a-Al-Se-Sb-Ba (38 at.% Se, 18 at.% Sb and 5 at.% Ba, balance Al) by ML-r2SCAN+rVV10 (remark: a learned potential made the glass) -> Young's modulus 44.9 GPa
triclinic F10MnO3Rb2V4 in P-1 by ML-PBEsol+U -> static dielectric constant 10.9
tetragonal GeSSe in P-4 by ML-r2SCAN+rVV10 -> estimated band gap 2.13 eV
SiGe(110)–CuAl interface by ML-DFT-r2SCAN -> interface energy 1.14 J/m²
NiAlBO4 in Pnma by ML-r2SCAN+U -> shear modulus 125 GPa
Sc5Ti10Ni3Sn6 in I41/amd, Sn and Ti on each other's sites, charge: 0 by ML-DFT-r2SCAN -> energy to exchange two nearby atoms 1.46 eV
monoclinic NiPdSc in C2/m by ML-DFT-r2SCAN -> bulk modulus 142 GPa
CdTe(001)–CoIn2 interface by ML-r2SCAN with HSE06 band edges (remark: this method failed a lab check) -> electron barrier 0.32 eV
La2Co7P28 in Pmn21 by ML-DFT-r2SCAN -> plasma frequency 1.31 eV
tetragonal GdHI2 in I4/m, (110) surface by ML-r2SCAN+rVV10 -> ionization energy 6.46 eV
Fe(110) on YF3(111) (β-YF3 structure) by ML-r2SCAN+rVV10 with HSE06 band edges -> electron barrier 3.83 eV
PbCu2O2 in I41/amd by an ML model of an optimally tuned hybrid with spin-orbit coupling -> estimated band gap 1.78 eV
triclinic Al2Rb4Se7 in P-1 by ML-DFT-r2SCAN -> estimated band gap 2.14 eV
crystalline Tl on amorphous Al2O3 with 4.5 O/nm² between them by ML-DFT-r2SCAN (remark: a learned potential made the glass) -> unrelaxed work of separation 2.01 J/m²
orthorhombic Be3Bi2P4 in P2_12_12 by ML-r2SCAN+rVV10 -> estimated band gap 0.00 eV
tetragonal O7PbRu3 in I-4m2 by ML-r2SCANh -> electronic permittivity 11.3
orthorhombic CoRhSi2 in Pmc2_1, (110) surface by an ML model of the study of adsorption in HSE06+D4 (starting from r2SCAN+rVV10's structures) -> adsorption energy of CO by HSE06+D4 -1.77 eV
orthorhombic GeLa2O9Ti2 in Pna2_1, germanium vacancy by ML-r2SCAN with HSE06 band edges (remark: further charges may be stable) -> transition level above valence band (+1/0) 1.56 eV
HfZr3O8 in P1, N on O's site by ML-r2SCAN with HSE06 band edges (remark: further charges may be stable) -> transition level above valence band (+1/0) 1.77 eV
YV3O9 in P21/m, V on Y's site by ML-DD-RSH-CAM (remark: further charges may be stable) -> transition level above valence band (+1/0) 2.24 eV
amorphous lanthanum silicon titanium oxide (Si/(La+Si+Ti) = 0.41, Ti/(La+Si+Ti) = 0.07) by an ML model of a learned potential -> density 4.73 g/cm³
amorphous aluminum tantalum titanium boron oxide (Al0.8Ta0.08Ti0.06B0.06O1.61) by ML-DFT-r2SCAN (remark: a learned potential made the glass) -> static dielectric constant 9.8
tetragonal Bi3Fe8LaO3Ta in I4_1/amd, (001) surface by ML-DFT-r2SCAN -> work function 3.21 eV
rhombohedral AuBa6In in R-3, neutral gold vacancy, at the Au-rich extreme by ML-DFT-r2SCAN -> formation energy 1.70 eV